# ML estimates for known or invented materials (not calculations)

With ML-DFT (r2SCAN), we obtain for Ra₆In₂N [Fm3̄m] a predicted band gap of 0.0 eV.

With ML-r²SCAN+rVV10, we obtain for Rb₃InOS₂ [Imm2] a predicted band gap of 2.4 eV.